Machine-learning estimates, not calculations

formula; theory; remark; result
film of CuAu (110) on LaSb (100); ML-estimated r²SCAN+rVV10; -; work of interfacial separation 1.66 J m-2
Au (111)/KBr (110); ML-estimated r²SCAN+rVV10; this method failed a lab check: a work of adhesion's change between two substrates; work of separation (WoS) 0.48 J m-2
film of TmOI (001) on Li3NbO4 (100); ML-estimated r²SCAN+rVV10; -; work of interfacial separation 0.27 J m-2
film of NiMnSb (111) on Co2Si (101); ML-estimated r²SCAN+rVV10; -; work of interfacial separation 4.12 J m-2
film of YSi (010) on GaP (111)B; ML-estimated r²SCAN+rVV10; this method failed a lab check: work of separation; work of interfacial separation 1.99 J m-2
film of Sr (10-11) on Cd (10-10); ML-estimated r²SCAN+rVV10; -; work of interfacial separation 1.46 J m-2
film of cubic CdS (110) on BaMoO4 (001); ML-estimated r²SCAN+rVV10; -; work of interfacial separation 0.55 J m-2
film of TiPtGe (100) on ZnIn2Se4 (100); ML-estimated r²SCAN+rVV10; -; work of interfacial separation 1.57 J m-2